Approximate values from a learned model for materials that may not exist.

ML-RPBE gives a (001)-oriented UZr<sub>6</sub>Tl surface (P4/mmm, No. 123) an energy of adsorption of CO (GGA-RPBE) of -3.16 eV.
ML-DFT-r2SCAN gives a (110)-oriented LiSiRu<sub>2</sub> surface (Fm-3m, No. 225) an E<sub>surf</sub> of 1.89 J m⁻².